Neural-network predictions for possibly hypothetical materials (not first-principles results)

With ML-r²SCAN with HSE06 band edges, we obtain for a S_O center in Ge3O8Si (#71) (growth conditions giving the lowest defect formation energy) (remark: further charges may be stable) a formation energy ΔEf with the Fermi level at the center of the bandgap of 3.62 eV.

With ML-r2SCAN, we obtain for NSZr4 (#109) an average linear thermal expansivity at T = 300 K of 6.9 ×10⁻⁶ K⁻¹.

With ML-r²SCAN+rVV10 with HSE06 band edges, we obtain for CuInSe2 (110) [I-42d] covered by LaScO3 (100) [Pnma] an Ev(LaScO3) - Ev(CuInSe2) of -2.41 eV.

Calculations on the Cu/β-Ga2O3 (-201) contact with ML-r2SCAN yield an interfacial energy γ of 1.73 J m-2.

Calculations on HfRe on amorphous SiO2 with ML-r2SCAN (remark: a learned potential made the glass) yield an unrelaxed work of separation of 2.88 J m-2.

With ML-r²SCAN+rVV10, we obtain for a La (0001) [P63/mmc]/CuCl (110) [F-43m] junction (remark: this method failed a lab check) a W_sep of 2.22 J m-2.

Calculations on a (11-23) slab of Ir3Np2Si (#166) with ML-RPBE yield a RPBE adsorption energy of S of -2.21 eV.

With ML-r2SCAN, we obtain for a (131) slab of Ge5N6Sc (#12) a work function Φ of 4.30 eV.

Calculations on La2CeGe3As3O3 (P-1) with ML-r²SCAN+rVV10 yield a predicted band gap of 0.00 eV.

Calculations on Sc2PtAl6 intermetallic (#164) with ML-r2SCAN yield a predicted band gap of 0.00 eV.

Calculations on lead molybdenum oxide (PbMoO5) (#15) with ML-r²SCAN+U yield a shear modulus of 18.8 GPa.

Calculations on zinc palladium platinum sulfide (Zn2Pd3Pt3S8) (#15) with ML-HSE06 yield a high-frequency dielectric constant of 10.6.

With ML-r²SCAN+rVV10, we obtain for Cl12Ge4H4NTl3 (#1) a shear modulus of 5.3 GPa.

Calculations on amorphous Hf0.8Sc0.2O1.38N0.35 on 4H-SiC with ML-r²SCAN with hybrid band edges (remark: a learned potential made the glass; this method failed a lab check) yield an electron barrier height of 0.33 eV.

With an ML model of a dielectric-dependent hybrid + spin-orbit coupling, we obtain for a NaTaO3/K0.5Ag0.5Ta0.5Nb0.5O3 heterostructure, coherently strained to (001)-oriented CaTiO3 (remark: this method failed a lab check) an Ec(K0.5Ag0.5Ta0.5Nb0.5O3) - Ec(NaTaO3) of -0.79 eV.

Calculations on Br2CeNdO2 (#120) with ML-HSE06 (remark: 4f levels left out) yield a predicted band gap of 3.62 eV.

With ML-HSE06 on a learned potential's paths, we obtain for Cs vacancy (V_Cs) diffusion in cesium fluoroborate (#62) (ion charge: 1, path: the easiest) a migration barrier Em of 0.49 eV.

With ML-r2SCAN, we obtain for amorphous Ge22As14Te54S10 (remark: a learned potential made the glass) a static dielectric constant of 20.9.

Calculations on lanthanum platinum gallium oxide (La3PtGa5O14) (#150) with ML-r2SCAN yield a me* of 5.6 mₑ.

Calculations on an Y5Ge3 (10-10) [P63/mcm]/ZrO2 (110) [Fm-3m] junction with ML-r²SCAN+rVV10 (remark: this method failed a lab check) yield a W_sep of 2.18 J m-2.

Calculations on NbO2I (Cmcm) with ML-HSE06 yield a predicted band gap of 1.09 eV.

With ML-r2SCAN, we obtain for a (100) slab of magnesium tantalum nitride (MgTa2N4) (#227) an ionisation energy of 5.09 eV.

With ML-r²SCAN, quasi-harmonic to first order, we obtain for LaRh2Si2 (P4/nmm) an average linear CTE at 300 K (r2SCAN) of 9.4 ×10⁻⁶ K⁻¹.

Calculations on an AgTaO3/CaxPb1−xSnO3 (x = 0.5) heterostructure, coherently strained to (001)-oriented PrScO3 with an ML model of a dielectric-dependent hybrid + spin-orbit coupling (remark: this method failed a lab check) yield an Ev(AgTaO3) - Ev(Ca0.5Pb0.5SnO3) of -0.11 eV.

With ML-r²SCAN+D4, we obtain for the (102) surface of SbInSe3 (P21/c) an ionisation energy of 5.60 eV.

Calculations on Ag3Cl2F6Zr (#12) with ML-r2SCAN yield a plasma energy ħω_p of 1.05 eV.

Calculations on a V_N center in BGa7N8 (#8) (growth conditions giving the lowest defect formation energy) with ML-r²SCAN with HSE06 band edges (remark: further charges may be stable) yield a formation energy ΔEf with the Fermi level at the center of the bandgap of 0.96 eV.

With an ML model of the study of a defect (r²SCAN, against HSE06's band edges), we obtain for a F_i center in orthorhombic barium metaniobate (#20) (remark: further charges may be stable) a ΔHf of the defect at EF = E_VBM + Eg/2 in its most favorable growth limit of 1.62 eV.

With ML-r2SCAN, we obtain for a (11-20) slab of actinium molybdenum nitride (AcMoN3) (#161) an ionisation energy of 5.22 eV.

With ML-HSE06 + spin-orbit coupling, we obtain for an InxGa1−xAs (x = 0.25)/In0.4375Ga0.5625As0.3125Sb0.6875 heterostructure, coherently strained to (001)-oriented InAs (remark: this method failed a lab check) an Ev(In0.25Ga0.75As) - Ev(In0.4375Ga0.5625As0.3125Sb0.6875) of -0.26 eV.

Calculations on Al3Sc (111) bonded to fluorite-structured ThO2 (110) with ML-r²SCAN+rVV10 (remark: this method failed a lab check) yield a W_sep of 1.14 J m-2.

Calculations on B2K2Se7 (#55) (temperature: 300 K) with ML-r²SCAN+rVV10 yield an isotopically pure κph of 0.66 W m⁻¹ K⁻¹.